triclinic C3TiO8 in P-1, triclinic
functional: ML-HSE06
formation energy from the elements: -1.67 eV/atom

In0.5Al0.0625Ga0.4375As/Al0.3125Ga0.6875As0.9375Sb0.0625 on In0.1875Al0.8125As(110)
functional: ML-HSE06 + SOC
remark: this method failed a lab check
band offset VBM(In0.5Al0.0625Ga0.4375As) − VBM(Al0.3125Ga0.6875As0.9375Sb0.0625): 0.14 eV

Li2TlBi in Fm-3m, Li migration by the interstitial mechanism, charge: 3, path: the easiest
functional: ML-r²SCAN on a learned potential's paths
activation barrier for hopping: 0.06 eV

(210) orthorhombic RaNiO3 surface in Pnma, orthorhombic, from the bulk band edges
functional: ML-HSE06
E_vac − E_VBM: 6.48 eV

amorphous (ZnO)0.523(MgO)0.341(Al2O3)0.136
functional: ML-r2SCAN
remark: a learned potential made the glass
total dielectric constant (electronic + ionic): 10.3

triclinic Na4Sb3IrO8 in P1, triclinic
functional: ML-r²SCAN+rVV10
bulk modulus K: 49.8 GPa

monoclinic Lu2Mg3Ga2O9 in Cm, monoclinic, 300 K
functional: ML-r2SCAN
κL (isotopically pure): 10.5 W m⁻¹ K⁻¹

CuAu(101) on Nb2O5(111)
functional: ML-r²SCAN+rVV10 with HSE06 band edges
n-type barrier height: 0.66 eV